Surrogate-model predictions

Q: What does surrogate hybrid DFT (HSE06) give for the Al–O complex (Al_{Ca}–O_{F}) in cubic calcium difluoride?
A: The binding energy Eb (positive = bound) for Al_{Ca}^{+1} + O_{F}^{0} ⇌ (Al_{Ca}–O_{F})^{+1} is 0.55 eV.

Q: What does estimated hybrid DFT (HSE06) give for migration of the Fe interstitial in 4H-carborundum (P6_3mc) (triply positive)?
A: The migration barrier is 2.89 eV.

Task: estimate the ML-predicted hybrid DFT (HSE06) result for migration of the Si interstitial in zinc blende gallium monoarsenide (F-43m) (doubly negative).
Answer: migration barrier 0.91 eV

Task: estimate the ML-predicted hybrid DFT (HSE06) result for the Si–Ti complex (Si_{Be}–Ti_{Be}) in bromellite (beryllium monoxide).
Answer: binding energy Eb (positive = bound) for neutral pair from neutral constituents 1.06 eV

Q: What does ML-estimated hybrid DFT (HSE06) give for the Sn–Y complex (Sn_{Hf}–Y_{Hf}) in o-hafnium dioxide (Pca2_1)?
A: The binding energy Eb (positive = bound) for Sn_{Hf}^{0} + Y_{Hf}^{0} ⇌ (Sn_{Hf}–Y_{Hf})^{0} is 0.16 eV.

Task: estimate the ML-predicted hybrid DFT (HSE06) result for the Zr–C complex (Zr_{Cu}–C_{i}) in cubic dicopper oxide (Cu2O) (Pn-3m).
Answer: binding energy Eb (positive = bound) for Zr_{Cu}^{+1} + C_{i}^{0} ⇌ (Zr_{Cu}–C_{i})^{+1} 0.8 eV

Q: What does estimated hybrid DFT (HSE06) give for the P–C complex (P_{N}–C_{i}) in h-boron nitride (remark: shallow levels aren't counted)?
A: The (+1/0) CTL below the CBM is 3.63 eV.

Task: estimate the surrogate hybrid DFT (HSE06) result for the Al–Na complex (Al_{La}–Na_{i}) in hexagonal lanthanum(III) oxide (P-3m1).
Answer: binding energy Eb (positive = bound) for Al_{La}^{0} + Na_{i}^{+1} ⇌ (Al_{La}–Na_{i})^{+1} 0.51 eV

Task: estimate the ML-predicted hybrid DFT (HSE06) result for migration of the Sb interstitial in zircon-type hafnium(IV) silicate (I4_1/amd) (singly positive).
Answer: migration barrier 0.54 eV

Task: estimate the surrogate hybrid DFT (HSE06) result for B on Si's site next to a vacancy of Si in α-quartz SiO2 (P3221).
Answer: binding energy Eb (positive = bound) for EF at the CBM -2.08 eV

Q: What does estimated hybrid DFT (HSE06) give for the O–Fe complex (O_{N}–Fe_{i}) in sinoite (disilicon dinitride oxide) (remark: shallow levels aren't counted)?
A: The (0/-1) CTL above the VBM is 4.29 eV.

Q: What does estimated hybrid DFT (HSE06) give for I on O's site next to a vacancy of O in alpha-Al2O3 (R-3c)?
A: The binding energy Eb (positive = bound) for I_{O}^{-1} + V_{O}^{-2} ⇌ (I_{O}–V_{O})^{-3} is 2.23 eV.

Q: What does estimated hybrid DFT (HSE06) give for the Hf–K complex (Hf_{B}–K_{i}) in cubic boron monoarsenide (F-43m) (remark: shallow levels aren't counted)?
A: The (+2/0) CTL above the VBM is 1.69 eV.

Q: What does ML-predicted hybrid DFT (HSE06) give for the B–F complex (B_{Mg}–F_{i}) in cubic magnesium monoxide (MgO) (Fm-3m)?
A: The binding energy Eb (positive = bound) for B_{Mg}^{+1} + F_{i}^{0} ⇌ (B_{Mg}–F_{i})^{+1} is 1.24 eV.

Q: What does estimated hybrid DFT (HSE06) give for the N–Co complex (N_{O}–Co_{i}) in monoclinic zirconium oxide (P2_1/c)?
A: The binding energy Eb (positive = bound) for neutral pair from neutral constituents is 3.02 eV.

Task: estimate the surrogate hybrid DFT (HSE06) result for O on Hf's site next to Y on Hf's site in HfZrO4 (Pc) (an ordered alloy) (remark: shallow levels aren't counted).
Answer: (-5/-6) CTL below the CBM 0.22 eV

Q: What does estimated hybrid DFT (HSE06) give for the Al–Sr complex (Al_{Zn}–Sr_{Ga}) in monoclinic indium gallium zinc oxide (InGaZnO4) (P2/m) (ordered arrangement of the alloy atoms) (remark: shallow levels aren't counted)?
A: The (+2/+1) CTL below the CBM is 2.86 eV.

Q: What does ML-estimated hybrid DFT (HSE06) give for interstitial C next to interstitial Cr in wurtzite GaN (P63mc) (remark: shallow levels aren't counted)?
A: The (+1/0) CTL above the VBM is 2.46 eV.

Q: What does ML-estimated hybrid DFT (HSE06) give for Ta migration by the interstitial mechanism in TiO2 (I41/amd) (anatase, charge +3)?
A: The migration barrier is 1.8 eV.

Task: estimate the ML-hybrid DFT (HSE06) result for As on Sn's site next to Ti on Sn's site in alpha-SnO (P4/nmm).
Answer: binding energy Eb (positive = bound) for As_{Sn}^{-1} + Ti_{Sn}^{0} ⇌ (As_{Sn}–Ti_{Sn})^{-1} 0.08 eV

Q: What does estimated hybrid DFT (HSE06) give for the Ti–Cl complex (Ti_{In}–Cl_{i}) in c-indium sesquioxide?
A: The binding energy Eb (positive = bound) for EF at the CBM is -0.06 eV.

Task: estimate the ML-estimated DFT (r2SCAN) result for P migration by the vacancy mechanism in ZnO (P63mc) (wurtzite, on O's site, paired with a vacancy of O, charge -1).
Answer: migration barrier 2.78 eV

Q: What does ML-estimated DFT (r2SCAN) give for migration of the H interstitial in bulk 2H-molybdenum(IV) sulfide (P6_3/mmc) (singly negative)?
A: The migration barrier is 0.77 eV.

Task: estimate the surrogate hybrid DFT (HSE06) result for the La–Sn complex (La_{Ga}–Sn_{Ga}) in β-gallia (C2/m).
Answer: binding energy Eb (positive = bound) for EF at midgap -0.02 eV

Q: What does ML-hybrid DFT (HSE06) give for the Al–Ca complex (Al_{Ce}–Ca_{Ce}) in fluorite cerium(IV) oxide (remark: shallow levels aren't counted)?
A: The (0/-1) CTL above the VBM is 1.01 eV.

Task: estimate the ML-hybrid DFT (HSE06) result for Ga on Ge's site next to interstitial Mn in diamond-cubic Ge (Fd-3m).
Answer: binding energy Eb (positive = bound) for Ga_{Ge}^{-1} + Mn_{i}^{+2} ⇌ (Ga_{Ge}–Mn_{i})^{+1} 0.83 eV

Q: What does ML-estimated hybrid DFT (HSE06) give for the Al–Cr complex (Al_{Si}–Cr_{i}) in beta-trisilicon tetranitride (remark: shallow levels aren't counted)?
A: The (+2/+1) CTL below the CBM is 5.15 eV.

Task: estimate the estimated hybrid DFT (HSE06) result for interstitial C next to interstitial C in CuAu-I ordered InGaAs2 (P-4m2) (an ordered alloy).
Answer: binding energy Eb (positive = bound) for C_{i}^{0} + C_{i}^{0} ⇌ (C_{i}–C_{i})^{0} 1.85 eV

Task: estimate the ML-predicted hybrid DFT (HSE06) result for B on Zn's site next to interstitial Be in zinc-blende ZnS.
Answer: binding energy Eb (positive = bound) for B_{Zn}^{+1} + Be_{i}^{+2} ⇌ (B_{Zn}–Be_{i})^{+3} -0.45 eV

Task: estimate the ML-hybrid DFT (HSE06) result for the Br–H complex (Br_{Ge}–H_{i}) in zinc blende Si0.5Ge0.5 (ordered arrangement of the alloy atoms) (remark: shallow levels aren't counted).
Answer: (+2/+1) CTL below the CBM 0.54 eV

Q: What does ML-hybrid DFT (HSE06) give for the Be–Nb complex (Be_{W}–Nb_{W}) in 2H-tungsten(IV) selenide?
A: The binding energy Eb (positive = bound) for EF at the CBM is -1.31 eV.

Task: estimate the ML-estimated hybrid DFT (HSE06) result for the Mn–O complex (Mn_{i}–O_{i}) in elemental silicon-I.
Answer: binding energy Eb (positive = bound) for EF at the VBM 0.62 eV